crystal & functional & remark & valence offset (film less substrate) [eV] \\
\hline
cubic MgAl$_{2}$O$_{4}$(110)/rhombohedral CdCl$_{2}$(0001) interface & ML-r2SCAN+rVV10 with HSE06 band edges & - & 1.1 \\
cubic SrO(100)/cubic HoNiSb(100) interface & ML-r2SCAN+rVV10 with HSE06 band edges & 4f levels left out & -3.3 \\